Approximate values from a learned model (not first-principles results):

Calculations on the (001) surface plane of tetragonal CaAl6Zn7Si3S17 (I-42m) with ML-r²SCAN yield an ionization energy of 4.8 eV.

With ML-HSE, we obtain for monoclinic Hf2Nb3CrSe12 (C2/m) an estimated E_gap of 0.0 eV.

With ML-r²SCAN, we obtain for LaYbNiN (Cmcm) an incompressibility of 89 GPa.

With ML-r²SCAN, we obtain for hexagonal K14UTa3Te12S5 (P63/mmc) an incompressibility of 16 GPa.

With ML-r²SCAN, we obtain for ErSb on SiGe(110) a specific interface energy γ_i of 0.9 J/m2.

With ML-HSE06+SOC, we obtain for In0.625Al0.375As0.625Sb0.375/In0.75Al0.25As0.25P0.75 on InP(001) (remark: this method failed a lab check) a valence band offset of In0.625Al0.375As0.625Sb0.375 with respect to In0.75Al0.25As0.25P0.75 of 0.8 eV.

With ML-r2SCAN with HSE06 band edges, we obtain for an Al-for-Zn substitution (Al_Zn) in trigonal ZnS (P3m1) (remark: further charges may be stable) a charge-state transition level (+/0) referenced to the VBM of 3.4 eV.

Calculations on the interface of Hg0.625Zn0.375S0.8125Te0.1875 with Zn0.0625Cd0.625Mg0.3125S on a (001) Zn0.0625Cd0.9375S substrate with ML-HSE06+SOC (remark: this method failed a lab check) yield a conduction band offset of Zn0.0625Cd0.625Mg0.3125S with respect to Hg0.625Zn0.375S0.8125Te0.1875 of 0.9 eV.